| compound | symmetry | method | B_0 [GPa] |
|---|---|---|---|
| Na5Ta12N20 | C2/m | ML-r²SCAN | 182 |